Estimated by a model fitted to DFT

- CuAu(101)–Ca-ended CaTiO3(010) interface: ML-predicted r2SCAN+rVV10 (remark: this method failed a lab check: a work of adhesion's change between two substrates) interface separation energy 0.91 J/m²